## BiAg₄Au₄ [I4/mmm, #139]
ML-r2SCAN meta-GGA results
imaginary part of the interband dielectric function at 1.5 eV: 25.4

## Sr₃MgSn₈ [R3m, #160]
ML-r2SCAN meta-GGA results
imaginary part of the interband dielectric function at 1.5 eV: 24.8